Surrogate-model predictions for known or invented materials

GdSiTe3 in R-3, rhombohedral by ML-r2SCAN+rVV10 shifted to the HSE06 gap -> n_c(589 nm) 3.24
CaZr(AlO3)2 in R-3, rhombohedral by ML-r2SCAN shifted to the HSE06 gap -> n_c(589 nm) 1.78
Sr3ScW2N7 in Cmcm, orthorhombic by ML-r2SCAN shifted to the HSE06 gap -> n_c(589 nm) 2.60
Y3Mg2As3O14 in P1, triclinic by ML-r2SCAN shifted to the HSE06 gap -> n_c(589 nm) 1.82